ZrZn in P2₁/m, monoclinic, (001) surface; ML-r2SCAN; electron work function 4.01 eV
ScNiIrFe in F4̄3m, cubic; ML-r2SCAN; modulus of rigidity 40.8 GPa
Rh2IrSn in Pmmn, (021) surface; ML-r2SCAN; electron work function 4.75 eV
PtCr2O8 in R3m; ML-r2SCAN; conduction-band effective mass 2.74 mₑ
B (112̄0) on a PbSe (110) substrate; ML-r2SCAN+rVV10 with HSE06 band edges; valence band discontinuity ΔEv (positive if higher in the film) 0.65 eV
Ba₃PO₂N₂H in C2/c, monoclinic, (100) surface, from the bulk band edges; ML-r2SCAN; E_vac − E_VBM 2.51 eV
Ta4Zn3Co15B6Ir2 in P1, B and Ta on each other's sites, charge: 0; ML-r2SCAN; E_f (close antisite pair) 2.84 eV
GdNi4Se in P6/mmm; ML-r2SCAN; plasma energy ħω_p 3.28 eV
americium sesquioxide in C2/m, monoclinic, (201) surface, from the bulk band edges; ML-r2SCAN; E_vac − E_VBM 4.04 eV
CaBiIn in Pnma, orthorhombic, interstitial In (Inᵢ) diffusion, path: the easiest; ML-r2SCAN on a learned potential's paths; diffusion barrier 0.25 eV
Zr3CSe3 in P21/m, (201) surface; ML-r2SCAN; electron work function 4.43 eV
monolayer HfSe2 on TiS2; ML-r2SCAN+rVV10; unrelaxed W_sep 0.24 J m-2
Ag₂CdGeSe₂S₂ in C2, monoclinic, (100) surface; ML-r2SCAN+rVV10; E_vac − E_VBM 5.34 eV
monolayer HfS2 on Fe(100); ML-r2SCAN+rVV10 with HSE06 band edges (remark: this method failed a lab check); electron Schottky barrier 0.37 eV
Sm₄MnOS₆ in P6₃mc, hexagonal, (101̄0) surface, from the bulk band edges; ML-r2SCAN (remark: 4f levels left out); E_vac − E_VBM 5.70 eV
Fe₄Se₅(SeH)₃ in Cm, monoclinic; ML-r2SCANh; predicted bandgap energy 0.86 eV
CaNiIrGe₂ in R3m, rhombohedral, (101̄1) surface; ML-r2SCAN; surface energy per unit area 1.16 J m-2
amorphous Si55Mo38Ni7; ML-r2SCAN (remark: a learned potential made the glass; the modulus is about 15% above a fully relaxed glass's); Young's modulus E 188 GPa
Cu₂ZnGeTe₃S in Cm, monoclinic, Mg interstitial; an ML model of the study of a defect (r2SCAN+rVV10, against HSE06's band edges) (remark: further charges may be stable); energy of formation of the defect with the Fermi energy at the gap centre, in the growth limit that favours it 2.37 eV
Zr₂Si (001) on Cr₃C (001); ML-r2SCAN+rVV10 (remark: this method failed a lab check); interfacial work of separation 5.21 J m-2
In₃ScP₄ in P4̄3m, cubic; ML-r2SCAN+rVV10; E_f -0.52 eV per atom
Hf3Tl on amorphous SiO2; ML-r2SCAN (remark: a learned potential made the glass; this method failed a lab check); effective work function (EWF) 3.94 eV
two-layer Mg₂Al₂S₅; ML-r2SCAN+rVV10 (remark: this method failed a lab check); work of adhesion 0.246 J m-2
Nb₁₂Ru₆Pt₂Rh in P2₁/c, monoclinic; ML-r2SCAN; plasma energy ħω_p 3.00 eV
Cs2Y2I2O9 in P-4m2; ML-HSE06; high-frequency dielectric constant 3.41
SnAs9Pd16Se3 in R-3m; ML-r2SCAN+U+rVV10; E_f -0.36 eV per atom
KGdGa₂Te₂I₆ in C2, monoclinic, (100) surface; ML-r2SCAN+rVV10; surface energy per unit area 0.14 J m-2
TiNbAl2 in I4/mmm, neutral Ti vacancy, Ti-rich; ML-r2SCAN; defect formation energy 2.35 eV
BaSrMg7Zr3N10 in P-1; ML-r2SCAN; predicted bandgap energy 2.01 eV
InSb (110) on a WO₃ (001) substrate; ML-r2SCAN+rVV10 with HSE06 band edges; valence band discontinuity ΔEv (positive if higher in the film) 2.17 eV
bilayer Nb3Cl8; ML-r2SCAN+rVV10 (remark: this method failed a lab check); work of adhesion 0.232 J m-2
Cu₂HgSiTe₄ (110) on a hexagonal BN (0001) substrate; ML-r2SCAN+rVV10 with HSE06 band edges; valence band discontinuity ΔEv (positive if higher in the film) 1.93 eV